Crystal, Space group, System, Functional, Effective mass of electrons [m_e]
La3BiO6, No. 12, -, ML-DFT-r2SCAN, 1.43
ordered Ba0.75Sr0.25O, No. 221, -, ML-DFT-r2SCAN, 0.53
Sr3SnO5, No. 74, -, ML-DFT-r2SCAN, 0.41
Ga5P3Te2S, No. 146, -, ML-DFT-r2SCAN, 0.273
ordered K2.5Na2.5ReC6N6, No. 2, -, ML-r2SCAN+rVV10, 7.6
Fr2ZrS3, Cmcm, carriers: electrons, "ML-HSE06 with spin-orbit coupling where it matters, over all directions", 0.71
Ga4GeSb2Te, No. 82, carriers: electrons, "ML-HSE06 with spin-orbit coupling where it matters, over all directions", 0.061
Na3ReSO8, No. 160, -, ML-DFT-r2SCAN, 18.5
Ba28ZrRu2O28, P-1, -, ML-r2SCAN+rVV10, 2.05
(NO2)(AsF6), No. 12, -, ML-r2SCAN+rVV10, 20.4
ordered RbBa1.5Ca1.5SbO6, No. 2, -, ML-DFT-r2SCAN, 0.49
Cs2NaAlSb2, Ibam, -, ML-r2SCAN+rVV10, 0.60
C15H17BrO2S, No. 2, -, ML-r2SCAN+rVV10, 6.7
Dy2W2S9, No. 2, -, ML-DFT-r2SCAN, 1.87
Ca2LaNbO6, No. 14, -, ML-DFT-r2SCAN, 1.31
Ba2CeMnO5, No. 176, -, ML-r2SCAN+U, 22.8
Rb3K3PbI8, No. 166, -, ML-r2SCAN+rVV10, 0.70
Cu2CaO4, No. 88, -, ML-DFT-r2SCAN, 2.28
CsRb4Y3Tl2Cl16, P-1, -, ML-r2SCAN+rVV10, 2.54
C16H6O8Pb2, No. 12, -, ML-r2SCAN+rVV10, 2.24
Ca(XeF2)4(AsF6)2, No. 4, -, ML-r2SCAN+rVV10, 2.8
Rb3TaSe4, I-43m, -, ML-r2SCAN+rVV10, 1.14
Al14InGa3Bi7S32, No. 7, -, ML-r2SCAN+rVV10, 3.6
MnTi7O16, No. 11, carriers: electrons, "ML-HSE06 without spin-orbit coupling, over all directions", 4.6
KBeInF4, No. 11, -, ML-r2SCAN+rVV10, 0.85
Bi2Ge2S7, P1, -, ML-r2SCAN+rVV10, 0.65
Ag4SiSe4, I-4, -, ML-DFT-r2SCAN, 0.153
Ca3Ga2O5, No. 166, -, ML-DFT-r2SCAN, 0.57
Rb2Ag2HfSe4, No. 21, -, ML-r2SCAN+rVV10, 0.35
ScSiF7, No. 74, -, ML-r2SCAN+U, 5.9
CaBiCuS3, P21/m, -, ML-r2SCAN+rVV10, 0.51
ordered MgSn2.5Ge1.5Se5, No. 14, -, ML-r2SCAN+rVV10, 0.263